Output of a DFT surrogate for possibly hypothetical materials (not calculations)

With ML-DFT (r2SCAN), we obtain for CsLa2Cu3Se5 (Cmcm, No. 63) an electronic permittivity by r2SCAN of 7.6.
With ML-DFT (r2SCAN), we obtain for Rb2LiBiF6 (Fm-3m, No. 225) an electronic permittivity of 2.4.